Approximate values from a learned model for real and hypothetical materials (not calculations):

formula	functional	remark	interfacial work of separation [J/m^2]
Fm-3m Ca(111) on Fm-3m LaH2(110)	ML-r2SCAN+rVV10	this method failed a lab check	1.0
monoclinic ZrSe3(001) grown on cubic Bi4Si3O12(100)	ML-r2SCAN+rVV10	this method failed a lab check	0.2
hexagonal Sr(10-10) grown on tetragonal Ti5Se4(110)	ML-r2SCAN+rVV10	this method failed a lab check	1.0
cubic Pr2O3(110) grown on sulvanite-type Cu3VSe4(110)	ML-r2SCAN+rVV10	this method failed a lab check	1.0
I4/mmm Sr3Ti2O7(001) on P2/c InNbO4(11-1)	ML-r2SCAN+rVV10	this method failed a lab check	1.2
cubic NaF(100) grown on tetragonal AgIn5Se8(001)	ML-r2SCAN+rVV10	this method failed a lab check	0.3
Pm-3m KTaO3(100) on R-3m RbLuSe2(0001)	ML-r2SCAN+rVV10	this method failed a lab check	0.4
trigonal SrMg2Bi2(0001) grown on cubic MgAl2O4(100)	ML-r2SCAN+rVV10	this method failed a lab check	1.6
rhombohedral LaCuO2(11-20) grown on zinc-blende ZnTe(100)	ML-r2SCAN+rVV10	this method failed a lab check	0.9
cubic Mo3Ga(100) grown on hexagonal MoS2(0001)	ML-r2SCAN+rVV10	this method failed a lab check	1.5
Pnma PtSi(101) on C2/c LaNbO4(010)	ML-r2SCAN+rVV10	this method failed a lab check	0.8
trigonal MgCl2(0001) grown on tetragonal InBi(001)	ML-r2SCAN+rVV10	this method failed a lab check	0.2
P-3m1 MgAl2C2(0001) on I-42d CuGaSe2(110)	ML-r2SCAN+rVV10	this method failed a lab check	0.7
face-centered cubic Ag(100) grown on cuprite Cu2O(110)	ML-r2SCAN+rVV10	this method failed a lab check	1.6
Pmmn Cu3Ge(100) on Fm-3m Cu(100)	ML-r2SCAN+rVV10	this method failed a lab check	3.1
orthorhombic Ca2SnO4(101) grown on hexagonal BN(0001)	ML-r2SCAN+rVV10	this method failed a lab check	0.5
orthorhombic Au2O3(100) grown on rhombohedral MoS2(0001)	ML-r2SCAN+rVV10	this method failed a lab check	0.6
orthorhombic SrH2(011) grown on cubic Bi2Sn2O7(110)	ML-r2SCAN+rVV10	this method failed a lab check	1.2
Fd-3m YRh2(110) on Pm-3m SrTiO3(100)	ML-r2SCAN+rVV10	this method failed a lab check	2.4
monoclinic Te2O5(100) grown on cubic Ge(111)	ML-r2SCAN+rVV10	this method failed a lab check	2.1
tetragonal Mn3Ga(001) grown on cubic C(100)	ML-r2SCAN+rVV10	this method failed a lab check	5.1
orthorhombic InVO4(011) grown on orthorhombic TlAgTe(001)	ML-r2SCAN+rVV10	this method failed a lab check	0.7
I-42d CuPN2(100) on P21/c MoO2(10-1)	ML-r2SCAN+rVV10	this method failed a lab check	1.8
Fm-3m ErAs(100) on Fm-3m GdSb(100)	ML-r2SCAN+rVV10	this method failed a lab check	1.1
rhombohedral BaSnF6(10-10) grown on tetragonal MgH2(100)	ML-r2SCAN+rVV10	this method failed a lab check	0.9
P63/mmc Pt2B(0001) on Pm-3m VIr3(100)	ML-r2SCAN+rVV10	this method failed a lab check	4.9
orthorhombic ZrGe2(001) grown on rhombohedral NiTiO3(0001)	ML-r2SCAN+rVV10	this method failed a lab check	1.4
fcc Au(111) grown on α-SrTa2O6(001)	ML-r2SCAN+rVV10	this method failed a lab check	0.7
cubic KMgF3(100) grown on pyrochlore Bi2Ir2O7(100), coincidence cell 4	ML-r2SCAN+rVV10	this method failed a lab check	0.8
orthorhombic BaAg2(121) grown on cubic ZnAl2O4(100)	ML-r2SCAN+rVV10	this method failed a lab check	2.1
P63mc AlN(10-10) on I4/m Ta4N5(001)	ML-r2SCAN+rVV10	this method failed a lab check	2.2
cubic YPd3(100) grown on hexagonal Ta2GaC(0001)	ML-r2SCAN+rVV10	this method failed a lab check	4.9